None of the values below was calculated or measured; each is a machine-learned estimate of what the named method would yield. Some random noise has been added.

We consider Ag on B's site next to interstitial Mo in h-BN (P63/mmc), for which the surrogate HSE06 E_bind (neutral pair from neutral constituents, > 0 is attractive) is about 6.32 eV.
We report the surrogate HSE06 trap binding energy (last interstitial only, all species neutral, positive if trapped) for the dopant-decorated vacancy Zn4V in diamond cubic Si (Fd-3m) with one tungsten atom in an interstitial position attached as 1.86 eV.
Next is the Pt-Ni pair (Pt_i–Ni_i) in alpha-Al2O3, where surrogate HSE06 puts the complex binding energy (neutral pair from neutral constituents, positive if bound) at 2.1 eV.
Surrogate HSE06 pair binding energy (neutral pair from neutral constituents, energy released on pairing) for a defect pair of the B interstitial and Hf incorporated on the Sc sublattice in C-type Sc2O3: about 0.0 eV.
The work of separation for Co(0001) on ScPO4(100) with 10.5 sulfur atoms per square nanometre between them (remark: this method failed a lab check: a work of adhesion's change between two substrates), according to surrogate r2SCAN+rVV10, is 0.3 J/m^2.
